{"compound": "CdNbPu6Rb4O24", "space_group": "Pnma, no. 62", "method": "ML-r2SCAN", "hole mass [m_e]": 7.1}
{"compound": "(11-1) SnBaSi2O6 surface", "space_group": "Cm, no. 8", "method": "ML-r2SCAN", "ionization potential [eV]": 5.37}
{"compound": "PtSn2", "space_group": "P4/mmm", "method": "ML-r2SCAN", "formation energy [eV per atom]": -0.38}
{"compound": "β-Al0.25In0.5Ga1.25O3–β-Ga1.25Al0.75O3 heterointerface, coherently strained to (010)-oriented β-Ga2O3", "method": "an ML model of a dielectric-dependent hybrid + spin-orbit coupling", "remark": "this method failed a lab check", "hole barrier from the first layer into the second [eV]": 0.12}
{"compound": "monolayer α-In2Se3 (octahedral In down) on RuO2(110)", "method": "ML-r2SCAN+rVV10 with HSE06 band edges", "remark": "this method failed a lab check", "electron barrier [eV]": 0.10}
{"compound": "Pu", "space_group": "P63/mmc, no. 194", "system": "isolated Sb solute atom", "method": "ML-r2SCAN", "heat of solution from its element [eV]": -1.92}
{"compound": "ordered GeSe0.5S1.5", "space_group": "P-3m1, no. 164", "method": "ML-r2SCAN+rVV10", "mean electron effective mass [electron masses]": 0.37}
{"compound": "TaB2 on top of Ga2AsSb (110)", "method": "ML-r2SCAN with HSE06 band edges", "remark": "this method failed a lab check", "electron barrier [eV]": -0.02}
{"compound": "YIn3 on top of InAlAs2 (001)", "method": "ML-r2SCAN", "interface energy [J/m²]": 0.14}
{"compound": "amorphous Si-Ba-O (cation ratio Si:Ba = 51:49)", "method": "ML-r2SCAN+rVV10", "remark": "a learned potential made the glass", "formation energy [eV/atom]": -3.19}
{"compound": "ZnCaO2", "space_group": "Pna21, no. 33", "system": "O vacancy (VO)", "method": "ML-r2SCAN with HSE06 band edges", "remark": "further charges may be stable", "transition level above valence band (+1/0) [eV]": 2.38}
{"compound": "ZrMo2 on top of AlN (10-10)", "method": "ML-r2SCAN", "interface energy [J/m²]": 2.07}
{"compound": "Hg2BaRbTeF7", "space_group": "P1, no. 1", "method": "ML-r2SCAN and r2SCAN+rVV10", "static dielectric constant": 10.8}
{"compound": "Sn2Nb3Ni3", "space_group": "R32, no. 155", "method": "ML-r2SCAN", "estimated band gap [eV]": 0.00}
{"compound": "β-Al0.75In0.5Ga0.75O3–β-Ga0.5Al1.5O3 heterointerface, coherently strained to (001)-oriented β-In2O3", "method": "an ML model of a dielectric-dependent hybrid + spin-orbit coupling", "remark": "this method failed a lab check", "hole barrier from the first layer into the second [eV]": 0.31}
{"compound": "Al2CdGeN4", "space_group": "Pmn21, no. 31", "system": "neutral N vacancy (VN), N-rich", "method": "ML-r2SCAN", "formation energy [eV]": 3.85}
{"compound": "(31-1) Zn7Hg7GdAgSe8S8 surface", "space_group": "Cm, no. 8", "method": "ML-r2SCAN+rVV10", "surface energy [J/m²]": 0.47}
{"compound": "AlAs–Ga0.625Al0.375As heterointerface, coherently strained to (001)-oriented GaP", "method": "ML-HSE06 + spin-orbit coupling", "remark": "this method failed a lab check", "electron barrier from the first layer into the second [eV]": 0.38}
{"compound": "amorphous indium-germanium-tellurium (37 at.% In, 35 at.% Ge and 28 at.% Te)", "method": "ML-r2SCAN+rVV10", "remark": "a learned potential made the glass", "density [g/cm³]": 5.94}
{"compound": "Np2NdAcO10", "space_group": "Pbam, no. 55", "method": "ML-r2SCAN", "electronic permittivity": 4.75}
{"compound": "amorphous Si-Sr-B-Zr-O (cation ratio Si:Sr:B:Zr = 58:27:9:6)", "method": "ML-r2SCAN+rVV10", "remark": "a learned potential made the glass", "formation energy [eV/atom]": -3.10}
{"compound": "Sn4NiLi4O12", "space_group": "C2, no. 5", "method": "ML-HSE06", "electronic permittivity": 4.19}
{"compound": "Ge4BiTeSe", "space_group": "I-4, no. 82", "method": "ML-r2SCAN", "bulk modulus [GPa]": 33.1}
{"compound": "ZrMgAs2", "space_group": "R-3m, no. 166", "method": "ML-r2SCAN", "estimated band gap [eV]": 0.00}